a largely disordered Ir3La electrode on amorphous HfO2 was studied in ML-r²SCAN (remark: a learned potential made the glass; this method failed a lab check), where its metal gate effective work function equals 3.97 eV. Within ML-r2SCAN+rVV10, amorphous Al64Si21Zr15 oxide (remark: a learned potential made the glass) is found to have an energy of formation from the elements of -3.21 eV/atom. Mn2KH6 [#225] was studied in ML-r²SCAN, where its shear modulus equals 36.9 GPa. Within ML-r²SCAN, amorphous (ZrO2)0.785(Ga2O3)0.075(HfO2)0.14 (remark: a learned potential made the glass) is found to have a static dielectric constant of 21.7. Within ML-r²SCAN, the (210) face of AlPtHfRh [#216] is found to have a γ_surf of 1.81 J/m². Within ML-r²SCAN, a crystalline PtTi electrode on amorphous HfSiO4, with 2 interfacial O atoms per nm² (remark: a learned potential made the glass) is found to have a work per unit area to separate the interface without relaxation of 2.50 J/m². The (130) face of potassium trisulfide [#36] (from the bulk band edges) was studied in ML-r2SCAN+rVV10, where its ionization energy equals 4.03 eV. Within ML-r2SCAN+rVV10, Pt5Mg3 [#65] is found to have an incompressibility of 172 GPa.